Q: What does ML-r2SCAN give for Sr3Ir2Si4 in C2/m, no. 12?
A: The unscreened Drude plasma frequency ħω_p is 3.2 eV.

Q: What does ML-r2SCAN give for Pt5Zn in C2/m, no. 12?
A: The unscreened Drude plasma frequency ħω_p is 5.7 eV.

Q: What does ML-r2SCAN give for Zr3Sc2Sn3 in P6_3/mcm, no. 193?
A: The unscreened Drude plasma frequency ħω_p is 2.1 eV.

Q: What does ML-r2SCAN give for Al7Sn2 in P-31m?
A: The unscreened Drude plasma frequency ħω_p is 9.8 eV.

Task: estimate the ML-r2SCAN result for Mg3TiZn4 in R-3m, no. 166.
Answer: unscreened Drude plasma frequency ħω_p 4.1 eV

Task: estimate the ML-r2SCAN result for FePd3 in Pm-3m, no. 221.
Answer: unscreened Drude plasma frequency ħω_p 5.7 eV

Q: What does ML-r2SCAN give for La2Zn3Sb in Fmmm, no. 69?
A: The unscreened Drude plasma frequency ħω_p is 2.2 eV.

Task: estimate the ML-r2SCAN result for Fe2IrPt3Si4 in P-4m2, no. 115.
Answer: unscreened Drude plasma frequency ħω_p 3.0 eV

Q: What does ML-r2SCAN give for CaYRhSi3 in Fmmm, no. 69?
A: The unscreened Drude plasma frequency ħω_p is 3.2 eV.

Task: estimate the ML-r2SCAN result for Hf2Rh5Pt in Pbam, no. 55.
Answer: unscreened Drude plasma frequency ħω_p 5.3 eV

Q: What does ML-r2SCAN give for NiIr2PtAl4 in R-3m, no. 166?
A: The unscreened Drude plasma frequency ħω_p is 5.4 eV.

Task: estimate the ML-r2SCAN result for Sc2TiVSi2Tc2 in C2/m, no. 12.
Answer: unscreened Drude plasma frequency ħω_p 2.8 eV

Q: What does ML-r2SCAN give for Sc4ZrSiN2 in P-6m2?
A: The unscreened Drude plasma frequency ħω_p is 3.0 eV.

Task: estimate the ML-r2SCAN result for U2N2S in C2/c, no. 15.
Answer: unscreened Drude plasma frequency ħω_p 0.9 eV

Q: What does ML-r2SCAN give for Y2Ti9Mo3Se12S4 in P-3m1?
A: The unscreened Drude plasma frequency ħω_p is 1.8 eV.

Task: estimate the ML-r2SCAN result for Pt4Zn2InSi in P4mm, no. 99.
Answer: unscreened Drude plasma frequency ħω_p 6.0 eV

Q: What does ML-r2SCAN give for LaAuAl11 in C2/m, no. 12?
A: The unscreened Drude plasma frequency ħω_p is 6.2 eV.

Q: What does ML-r2SCAN give for Ca2Ni4AsP3 in P-4m2?
A: The unscreened Drude plasma frequency ħω_p is 4.1 eV.

Task: estimate the ML-r2SCAN result for YMn4Ni9PS13 in R3m, no. 160.
Answer: unscreened Drude plasma frequency ħω_p 1.2 eV

Task: estimate the ML-r2SCAN result for CaMgSb3 in I4mm, no. 107.
Answer: unscreened Drude plasma frequency ħω_p 5.5 eV

Q: What does ML-r2SCAN give for TiNbVZn in I4/mcm, no. 140?
A: The unscreened Drude plasma frequency ħω_p is 3.1 eV.

Q: What does ML-r2SCAN give for TiV5S2 in Immm, no. 71?
A: The unscreened Drude plasma frequency ħω_p is 2.9 eV.

Q: What does ML-r2SCAN give for Ca9In2Sn in P4/mmm, no. 123?
A: The unscreened Drude plasma frequency ħω_p is 2.5 eV.

Task: estimate the ML-r2SCAN result for Cs3ZrZnCoAu2 in P3m1, no. 156.
Answer: unscreened Drude plasma frequency ħω_p 1.9 eV